Estimates, from a fitted model

ML-estimated electrical resistivity [μΩ cm]
Ti2SiSb 48.1
Ru2Ti4O 151
PdLaO2 39.4
NiZrSi 186
Lu3InB0.0093C0.9247N0.025 71
ZnGe2 (No. 139) 21.8
MoS (molybdenum monosulfide) 116
Zr2GeC 37.7
Sn7Co2Pr3 (No. 65) 81
FeMg2 48.9
Ba0.9Sr0.1Zn2Ge2 60
GdBi2 71
LuBiNb 105
Pt4Ni5Gd 24.4
HfSnMnNbC4 136
FeNi2S 101